Within ML-r2SCAN+rVV10, bilayer InTeBr (remark: this method failed a lab check) is found to have a work of adhesion of 0.20 J m-2.
bilayer V₃Br₈ was studied in ML-r2SCAN+rVV10 (remark: this method failed a lab check), where its work of adhesion equals 0.22 J m-2.
Within ML-r2SCAN+rVV10, bilayer AcCuP₂Se₆ (remark: this method failed a lab check) is found to have a work of adhesion of 0.27 J m-2.
bilayer MoS2Br2 was studied in ML-r2SCAN+rVV10 (remark: this method failed a lab check), where its work of adhesion equals 0.23 J m-2.
Within ML-r2SCAN+rVV10, bilayer SbS₂ (remark: this method failed a lab check) is found to have a work of adhesion of 0.32 J m-2.
bilayer Bi3GeSe6 was studied in ML-r2SCAN+rVV10 (remark: this method failed a lab check), where its work of adhesion equals 0.31 J m-2.
Within ML-r2SCAN+rVV10, bilayer VCo2S2 (remark: this method failed a lab check) is found to have a work of adhesion of 0.40 J m-2.
bilayer SiH was studied in ML-r2SCAN+rVV10 (remark: this method failed a lab check), where its work of adhesion equals 0.16 J m-2.
Within ML-r2SCAN+rVV10, bilayer V₂AgS₄ (remark: this method failed a lab check) is found to have a work of adhesion of 0.44 J m-2.
Within ML-r2SCAN+rVV10, bilayer LiAlAs2S6 (remark: this method failed a lab check) is found to have a work of adhesion of 0.24 J m-2.
bilayer GaTe was studied in ML-r2SCAN+rVV10 (remark: this method failed a lab check), where its work of adhesion equals 0.23 J m-2.
bilayer MnTeS4 was studied in ML-r2SCAN+rVV10 (remark: this method failed a lab check), where its work of adhesion equals 0.32 J m-2.